compound	method	unrelaxed W<sub>sep</sub> [J m-2]
1L SnS on a Tl(0001) electrode	ML-r2SCAN+rVV10	0.5